Estimated by a model fitted to DFT

Crystal & Symmetry & Case & Functional & Remark & Result \\
\hline
HfZrO4 & Pc & Ca_Zr-H_i complex, an ordered alloy & surrogate HSE06 & shallow levels aren't counted & thermodynamic +1/-1 level above the valence band 1.02 eV \\
ZrO2 & - & interstitial S atom [0], tetragonal & estimated HSE06 & - & kinetic barrier to long-range diffusion 0.96 eV \\
h-BN & P63/mmc & interstitial Na atom next to O occupying one N site & surrogate HSE06 & - & charge-conserving binding energy for O_N(0) + Na_i(+1) → O_N–Na_i(+1) 0.33 eV \\
monoclinic HfO2 & - & Ti on Hf's site next to interstitial Cu & ML-HSE06 & shallow levels aren't counted & ε(+1/0) − E_V 3.34 eV \\
3C-SiC & F-43m, No. 216 & defect pair of Mo incorporated on the Si sublattice and vanadium at an interstitial site & ML-estimated DFT-HSE06 & - & association energy for (Mo_Si–vanadium_i)⁰ from Mo_Si⁰ + vanadium_i⁰ (positive if bound) 1.29 eV \\
β-Ga2O3 & C2/m & F on O's site next to interstitial F & surrogate HSE06 & shallow levels aren't counted & thermodynamic +1/0 level above the valence band 0.51 eV \\
wurtzite GaN & - & Re on Ga's site next to S on N's site & ML-predicted HSE06 & shallow levels aren't counted & transition level above valence band (+1/0) 2.33 eV \\
α-quartz SiO2 & - & Be_Si-Hf_Si pair & ML-estimated HSE06 & - & Fermi-level-dependent binding energy at the valence band's top 0.91 eV \\
CdTe & F-43m & vacancy-mediated yttrium diffusion, zinc-blende, on Cd's site, paired with a vacancy of Cd, charge -1 & surrogate HSE06 & - & migration energy 1.29 eV \\
alpha-quartz GeO2 & - & nitrogen in place of one oxygen atom beside substitutional magnesium on the germanium sublattice & ML-predicted HSE06 & shallow levels aren't counted & +2/+1 level, VBM-referenced 1.75 eV \\
cubic GaAs & - & Mo-on-Ga substitution in the first coordination shell of a vacancy on the As sublattice & ML-predicted HSE06 & - & complex binding energy, Mo_Ga(+1) + v_As(+1) → Mo_Ga–v_As(+2) 0.54 eV \\
Si2N2O & Cmc21 & Ca on the Si site next to P at a Si site & ML-estimated HSE06 & shallow levels aren't counted & location of ε(-1/-3) above the valence band edge 5.86 eV \\